# Machine-learning estimates for materials that may not exist (not calculations)

Within ML-hybrid DFT (HSE06), Cd15NiS16 (space group #229) is found to have a min(E_non-FM) − E_FM of -4 meV per magnetic atom.
Within ML-DFT (r2SCAN), Cu5Ir3 (space group #194) is found to have a min(E_non-FM) − E_FM of -1 meV per magnetic atom.
Na4O4V (space group #119) was studied in ML-r²SCAN+U, where its min(E_non-FM) − E_FM equals 0 meV per magnetic atom.
CaCr4O15Sr7 (space group #71) was studied in ML-DFT (r2SCAN), where its min(E_non-FM) − E_FM equals -79 meV per magnetic atom.